P63/mmc Ho(10-11) deposited on Pnma YScO3(100) by ML-r2SCAN+rVV10 with HSE06 band edges (remark: this method failed a lab check; 4f levels left out) => electron injection barrier 1.57 eV
Al4AuPd (space group No. 123) by ML-DFT (r2SCAN) => E_f -0.56 eV atom⁻¹
Cu2O(SeO4) (space group R-3) by ML-DFT (r2SCAN) => estimated energy gap 0.95 eV
Ga2MgO4 (space group No. 74), Al substitutional on Mg (Al_Mg) by ML-r2SCAN with HSE06 band edges (remark: further charges may be stable) => trap level Et − Ev (1+/0) 4.52 eV
Pm-3m LaB6(111) deposited on P63/mmc YSF(0001), coincidence cell 2 by ML-r2SCAN+rVV10 with HSE06 band edges (remark: this method failed a lab check) => electron injection barrier 0.55 eV
SiTa6Y12 (space group No. 204) by ML-DFT (r2SCAN) => Drude plasma frequency 1.78 eV
BeF2 (space group No. 8), (001) surface plane by ML-DFT (r2SCAN) => ionization energy 10.08 eV
UO2(H2PO2)2·H2O (space group No. 14) by ML-r2SCAN+rVV10 => CBM effective mass 37 m_0